Rough figures, taken from calculations and perturbed at random.

For the carbon–carbon complex (C_{Ga}–C_{N}) in wurtzite gallium nitride (P6₃mc), the binding energy (positive if they attract) (between neutral defects) expected from approximate HSE06 hybrid DFT is about 3.59 eV.
The binding energy (positive if they attract) (between neutral defects) for the silicon–hydrogen complex (Si_{Al}–Hᵢ) in rhombohedral LAO, according to approximate HSE06 hybrid DFT, is about 2.92 eV.
Approximate HSE06 hybrid DFT binding energy (positive if they attract) (between neutral defects) for Nb on Ti's site next to interstitial H in anatase TiO2 (I41/amd): about -0.24 eV.
Within approximate HSE06 hybrid DFT, the binding energy (positive if they attract) (between neutral defects) for B on Be's site next to Li on Be's site in wurtzite BeO (P63mc) comes to 7.99 eV.
With the approximate HSE06 hybrid DFT functional, the binding energy (positive if they attract) (between neutral defects) for the zinc–zirconium complex (Zn_{Al}–Zr_{Al}) in 2H-aluminum nitride works out to about 4.14 eV.
